Compound	Symmetry	Case	Functional	Remark	Result
InZnMgSc	No. 47	-	ML-DFT-r2SCAN	-	compression modulus 67 GPa
amorphous La2O3-doped ZrO2 (14.9 mol% La2O3)	-	-	ML-r2SCAN with HSE06's shift	a learned potential made the glass; this method failed a lab check	predicted Tauc-plot optical bandgap 5.18 eV
W3Sc2O12	No. 60	Ho(Sc) center	ML-DFT-HSE06	further charges may be stable; 4f levels left out	(0/1-) thermodynamic transition level above the valence band edge 5.75 eV
S in the Rh matrix (T = 450 K)	-	-	ML-DFT-r2SCAN	-	grain boundary segregation free energy -1.60 eV
Ni3Sn2V(PO4)6	R3	-	ML-r2SCAN+U	-	compression modulus 132 GPa
CaTiN2	Pmmn	(001) surface	ML-DFT-r2SCAN	-	surface energy 1.01 J/m^2
V5Nb3Mn2	No. 8	-	ML-DFT-r2SCAN	-	formation enthalpy -0.02 eV atom⁻¹
Ni(111) on W2C(111) (ζ-Fe2N structure)	-	-	ML-r2SCAN+rVV10	this method failed a lab check	ideal work of separation (W_sep) 3.96 J/m^2